Note: every value here is a machine-learned estimate of the named method's result; none was calculated or measured. Some random noise has been added.

Checked the ML-estimated HSE06 pairwise binding energy for H on the Se sublattice as a nearest neighbour of one vanadium atom in an interstitial position in WSe2 (P63/mmc) (remark: all defects neutral) and got 2.46 eV.
For the Pd_i defect at the LaIr2/SiGe(001) interface (remark: an idealized interface), we find the ML-estimated r2SCAN bulk-to-interface transfer energy (dopant energy at the best interface site minus that in the semiconductor) to be -1.78 eV.
Note on a complex of Ba at a site normally held by Ge and Mn occupying one Si site at nearest-neighbour separation in SiGe (F-43m) (remark: all defects neutral): binding energy with ML-estimated HSE06 is about 2.0 eV.
The ML-estimated r2SCAN+rVV10 prediction for the interfacial work of separation (both surfaces relaxed, impurity retained by the one that binds it more strongly) of In(101) deposited over 9.7 C atoms per square nanometre on tetragonal zirconia-type ZrO2(001) (remark: this method failed a lab check: a work of adhesion's change between two substrates) is about 0.3 J/m².
Estimated neutral-pair binding energy (positive when the pair is more stable than its separate neutral parts) for Mo at a site normally held by Ge directly beside one vanadium atom in an interstitial position in germanium (ML-estimated HSE06): 2.3 eV.
